formula & symmetry & case & method & defect formation enthalpy ΔH$_{f}$ [eV] \\
\hline
Fe2CoGe & F-43m & neutral Co vacancy, Co-rich & ML-r²SCAN & 0.45 \\
CuSO3 & Pnma & neutral Cu vacancy, Cu-rich & ML-r²SCAN & 1.69 \\
U2Tl7AgSe10 & R32 & neutral Se vacancy, Se-rich & ML-r²SCAN+rVV10 & 1.57 \\
Rh3InSnTe2 & R-3m & neutral Te vacancy, Te-rich & ML-r²SCAN+rVV10 & 2.82 \\
YMgZrN3 & C2/m & neutral Mg vacancy, Mg-rich & ML-r²SCAN & 5.33 \\
Li2PtS3 & C2/m & neutral S vacancy, S-rich & ML-r²SCAN+rVV10 & 1.74 \\
TbReO4 & Pbam & neutral Tb vacancy, Tb-rich & ML-r²SCAN & 8.29 \\
GaAg$_{2}$BO$_{4}$ & P-1 & neutral missing O atom, O-rich chemical potentials & ML-r²SCAN & 3.18 \\
GaPtRhSc & F-43m & neutral missing Ga atom, Ga-rich chemical potentials & ML-r²SCAN & 1.69 \\
Al$_{3}$ZnMnSb$_{3}$Te$_{2}$ & R3m & neutral missing Te atom, Te-rich chemical potentials & ML-r²SCAN+rVV10 & 3.44 \\
Rb2TeSe3 & P21/c & neutral Se vacancy, Se-rich & ML-r²SCAN+rVV10 & 0.96 \\
Co$_{2}$LaGe & P6$_{3}$/mmc & neutral missing La atom, La-rich chemical potentials & ML-GGA-PBEsol & 3.29 \\